ML-r²SCAN+rVV10 gives NaCl-type NdTe(100)/trigonal Ta2C(10-10) (remark: this method failed a lab check) an ideal work of separation of 2.47 J/m^2. ML-r²SCAN+rVV10 gives cubic BaO(100)/orthorhombic GeS(100), fit 2 (remark: this method failed a lab check) an ideal work of separation of 0.68 J/m^2. ML-r²SCAN+rVV10 predicts that Im-3m W(110) on Fm-3m RbH(100) (remark: this method failed a lab check) has an ideal work of separation of 1.00 J/m^2. ML-r²SCAN+rVV10 predicts that Fm-3m TiN(100) on I41md NbAs(001) (remark: this method failed a lab check) has an ideal work of separation of 2.82 J/m^2. ML-r²SCAN+rVV10 predicts that rhombohedral InF3(0001)/monoclinic InGa3N4(010) [wurtzite (11-20)] (remark: this method failed a lab check) has an ideal work of separation of 1.46 J/m^2. ML-r²SCAN+rVV10 gives orthorhombic BaI2(101)/orthorhombic KCuO2(110) (remark: this method failed a lab check) an ideal work of separation of 0.30 J/m^2. ML-r²SCAN+rVV10 predicts that TiSi2(021) (Cmcm)/hexagonal GaN(11-20) (remark: this method failed a lab check) has an ideal work of separation of 1.96 J/m^2. ML-r²SCAN+rVV10 predicts that tetragonal TiSb2(110)/tetragonal Ba3TiS5(001) (remark: this method failed a lab check) has an ideal work of separation of 0.85 J/m^2. ML-r²SCAN+rVV10 gives Cmcm Hf3AlN(001) on P4/ncc Sr3SiO5(101) (remark: this method failed a lab check) an ideal work of separation of 1.84 J/m^2. ML-r²SCAN+rVV10 gives hexagonal Cr2AlC(0001)/cubic LaPt2(111) (remark: this method failed a lab check) an ideal work of separation of 3.64 J/m^2. ML-r²SCAN+rVV10 predicts that trigonal SiO2(10-10)/orthorhombic Sr2Sn(100) (remark: this method failed a lab check) has an ideal work of separation of 2.52 J/m^2. ML-r²SCAN+rVV10 gives rock-salt ThGe(100)/hexagonal Ru(0001) (remark: this method failed a lab check) an ideal work of separation of 3.48 J/m^2. ML-r²SCAN+rVV10 predicts that Pm-3m TbMg(100) on Fm-3m TiC(100) (remark: this method failed a lab check) has an ideal work of separation of 2.51 J/m^2. ML-r²SCAN+rVV10 predicts that tetragonal MgF2(110)/cubic CdTe(111)B, fit 2 (remark: this method failed a lab check) has an ideal work of separation of 0.38 J/m^2. ML-r²SCAN+rVV10 predicts that ε-GaSe(0001)/cubic TaC(100) (remark: this method failed a lab check) has an ideal work of separation of 0.51 J/m^2. ML-r²SCAN+rVV10 predicts that orthorhombic La3TaO7(110)/cubic Ge(110), fit 3 (remark: this method failed a lab check) has an ideal work of separation of 1.22 J/m^2. ML-r²SCAN+rVV10 predicts that Im-3m Li(100) on Im-3m Ta(110) (remark: this method failed a lab check) has an ideal work of separation of 2.00 J/m^2. ML-r²SCAN+rVV10 gives B1 LiF(100)/cubic ZnSe(110) (remark: this method failed a lab check) an ideal work of separation of 0.18 J/m^2. ML-r²SCAN+rVV10 predicts that trigonal La2O3(01-11)/cubic ZnAl2O4(100) (remark: this method failed a lab check) has an ideal work of separation of 2.34 J/m^2. ML-r²SCAN+rVV10 predicts that hexagonal Mg(10-11)/cubic LaRh2(100) (remark: this method failed a lab check) has an ideal work of separation of 2.65 J/m^2. ML-r²SCAN+rVV10 gives orthorhombic SrSnO3(001)/α-Co2Si(001) (remark: this method failed a lab check) an ideal work of separation of 2.40 J/m^2. ML-r²SCAN+rVV10 predicts that NaCl-type TbAs(100)/fcc Cu(111), fit 4 (remark: this method failed a lab check) has an ideal work of separation of 1.88 J/m^2. ML-r²SCAN+rVV10 gives cubic SrF2(111)/CuAu-I-type MnPt(110), fit 3 (remark: this method failed a lab check) an ideal work of separation of 0.85 J/m^2. ML-r²SCAN+rVV10 predicts that trigonal ZrS2(0001)/cubic BP(111)B (remark: this method failed a lab check) has an ideal work of separation of 0.54 J/m^2. ML-r²SCAN+rVV10 gives rhombohedral Al4C3(0001)/hexagonal C(0001) (remark: this method failed a lab check) an ideal work of separation of 0.42 J/m^2. ML-r²SCAN+rVV10 gives cubic GaP(110)/TiAl3-type NbGa3(001) (remark: this method failed a lab check) an ideal work of separation of 1.65 J/m^2. ML-r²SCAN+rVV10 gives tetragonal NbP(001)/cubic Si(111), fit 2 (remark: this method failed a lab check) an ideal work of separation of 3.69 J/m^2. ML-r²SCAN+rVV10 predicts that hexagonal WB2(0001)/cubic C(100) (remark: this method failed a lab check) has an ideal work of separation of 5.70 J/m^2. ML-r²SCAN+rVV10 predicts that B2 YbIn(110)/orthorhombic Pd3Te2(110) (remark: this method failed a lab check) has an ideal work of separation of 2.41 J/m^2. ML-r²SCAN+rVV10 predicts that hexagonal Ho(10-10)/orthorhombic Nb3B4(001) (remark: this method failed a lab check) has an ideal work of separation of 3.33 J/m^2. ML-r²SCAN+rVV10 gives orthorhombic Sb2Se3(100)/cubic K2SnCl6(110) (remark: this method failed a lab check) an ideal work of separation of 0.17 J/m^2. ML-r²SCAN+rVV10 gives Pm-3m ScAl3(100) on Fm-3m CsF(100) (remark: this method failed a lab check) an ideal work of separation of 0.61 J/m^2.